Estimated by a model fitted to DFT

At the ML-r²SCAN+rVV10 level, face-centered cubic Au (110)/cubic ScPd₃ (111) shows an ideal work of separation of 2.83 J/m2.
At the ML-r²SCAN+rVV10 level, cubic HfB₁₂ (110)/orthorhombic NaAlF₄ (010) (remark: this method failed a lab check: work of separation) shows an ideal work of separation of 0.91 J/m2.
At the ML-r²SCAN+rVV10 level, cubic ZnSe (110)/cubic Ba₂MgWO₆ (110) shows an ideal work of separation of 0.67 J/m2.
At the ML-r²SCAN+rVV10 level, face-centered cubic Ac (111)/hexagonal In₂Se₃ (101̄0) (remark: this method failed a lab check: work of separation) shows an ideal work of separation of 2.04 J/m2.
According to ML-r²SCAN+rVV10, B1 LaBi (100)/orthorhombic Ca₂SnO₄ (101) (remark: this method failed a lab check: work of separation) has an ideal work of separation of 0.94 J/m2.
At the ML-r²SCAN+rVV10 level, CsCl-type VTc (110)/cubic FeNi₃ (110) shows an ideal work of separation of 5.21 J/m2.
At the ML-r²SCAN+rVV10 level, orthorhombic NiGe (001)/tetragonal NbP (001) shows an ideal work of separation of 3.57 J/m2.
At the ML-r²SCAN+rVV10 level, Fd-3m ZnAl2S4(111) on P3121 BiPO4(0001) shows an ideal work of separation of 1.5 J/m2.